Estimated by a model fitted to DFT

ML-estimated r²SCAN+rVV10 gives hexagonal MoTe₂(0001) with a tetragonal CaCrO₄(110) overlayer a work of separation W_sep of 0.3 J/m^2.

ML-estimated r²SCAN+rVV10 gives cubic CoSi(100) with an orthorhombic TiSi(001) overlayer a work of separation W_sep of 2.9 J/m^2.